The numbers that follow are not calculations or measurements: all are machine-learned estimates of what the specified method would give. Some random noise has been added.

For the E_bind for neutral defects (positive means attraction) for a Si–Na defect pair (Si_C–Na_i) in cubic diamond (C), the ML-estimated DFT-HSE06 value is 0.3 eV.
The Eb (positive if bound) for neutral defects obtained with ML-estimated DFT-HSE06 for the complex formed by interstitial B and interstitial Au in o-HfO2 (Pca2_1, No. 29) is 3.1 eV.
This section concerns a Li–Mg defect pair (Li_i–Mg_C) in C (No. 227), whose Eb (neutral pair from neutral constituents, positive if bound) in ML-estimated DFT-HSE06 is 5.0 eV.
The table lists the ML-estimated DFT-HSE06 pairing energy (isolated defects minus complex) for neutral defects for a missing Ce atom neighboring Pt at an interstitial site in ceria (CeO2) (Fm-3m) as 5.92 eV.
We report the ML-estimated DFT-HSE06 pairing energy for neutral pair from neutral constituents (> 0 is attractive) for the Cr–Mn complex (Cr_i–Mn_Zr) in ordered Hf0.5Zr0.5O2 (Pc, an ordered alloy) as 7.5 eV.
